Surrogate-model predictions

{"formula": "zinc-blende GaP", "sg": "F-43m", "case": "Si on Ga's site next to interstitial Li", "xc": "ML-predicted HSE", "binding energy (positive if they attract) (Fermi level at mid-gap) [eV]": -0.43}
{"formula": "monoclinic gallium oxide", "case": "vacancy–scandium defect pair (VO–ScGa)", "xc": "ML-predicted HSE", "binding energy (positive if they attract) (Fermi level at the conduction band's bottom) [eV]": -0.17}
{"formula": "zircon-type hafnium silicate", "case": "magnesium–beryllium defect pair (MgHf–BeSi)", "xc": "ML-HSE", "binding energy (positive if they attract) (between neutral defects) [eV]": 1.24}
{"formula": "aluminum nitride", "case": "titanium–arsenic defect pair (TiAl–AsN)", "xc": "estimated HSE", "binding energy (positive if they attract) (As_N(0) + Ti_Al(0) → As_N–Ti_Al(0)) [eV]": 0.49}
{"formula": "gallium nitride", "case": "fluorine–iodine defect pair (F_i–I_N)", "xc": "surrogate HSE", "binding energy (positive if they attract) (between neutral defects) [eV]": 3.4}
{"formula": "silicon", "case": "vanadium interstitial defect paired with a substitutional tin atom", "xc": "estimated HSE", "binding energy (positive if they attract) (Sn_Si(0) + vanadium_i(0) → Sn_Si–vanadium_i(0)) [eV]": 0.12}
{"formula": "tungstenite (tungsten disulfide)", "sg": "#194", "case": "sodium–magnesium defect pair (Na_i–Mg_W)", "xc": "ML-estimated HSE", "binding energy (positive if they attract) (Mg_W(-3) + Na_i(+1) → Mg_W–Na_i(-2)) [eV]": 1.48}
{"formula": "zinc-blende SiGe", "case": "fluorine–barium defect pair (FSi–BaSi), compositionally ordered alloy", "xc": "ML-predicted HSE", "binding energy (positive if they attract) (Fermi level at the conduction band's bottom) [eV]": 1.36}